cobalt hafnium oxide Co₄HfO₈ (C2/m), Co and Hf on each other's sites, charge: 0 by ML-r²SCAN → site-exchange energy for two neighboring atoms 1.26 eV
Nd₂O₂S(0001)/SrMg₂N₂(0001) by ML-r2SCAN+rVV10 with HSE06 band edges (remark: 4f levels left out) → valence band offset ΔEv (positive if lower in the substrate) -1.58 eV
Y4HgS2 (Cmcm), (100) surface by ML-r²SCAN → surface energy 1.19 J/m2
monolayer h-BN supported on Ru(0001) by ML-r2SCAN+rVV10 → unrelaxed W_sep 0.46 J/m2
NaTe₃O₈ (010) (Amm2) by an ML model of the study of adsorption in HSE06+D4 (starting from r2SCAN's structures) → CH₃ adsorption energy (HSE06+D4) 0.22 eV
C30H32N6NiO4Sb2S4 (P-1) by ML-r2SCAN+rVV10 → K0 13.5 GPa
gold scandium oxide AuScO₂ (R3̄m) by ML-r2SCAN, quasi-harmonic to first order → αV/3 at 300 K (r2SCAN) 5.0 ppm/°C
Cmcm ZrSi2(021) on Fm-3m MnO(100) by ML-r2SCAN+rVV10 with HSE06 band edges (remark: this method failed a lab check) → n-type SBH 1.27 eV
AgCuIn2S4 (I-42m), at 300 K by ML-r2SCAN+rVV10 → isotopically pure κph 2.49 W/(m K)
amorphous Ba0.9La0.1O1.05 on 4H-SiC by ML-r2SCAN with hybrid band edges (remark: a learned potential made the glass; this method failed a lab check) → electron barrier height -0.54 eV
CsMoReO7 (Cmc21) by ML-HSE → predicted bandgap energy 4.04 eV
intermetallic Ba₁₂Fe₅Pd₆Rh₄ (I4̄m2) by ML-r²SCAN → plasma energy 1.30 eV